Li₄Bi₂WO₁₀ (lithium bismuth tungsten oxide) (C222₁) by ML-HSE06 => predicted band gap 2.8 eV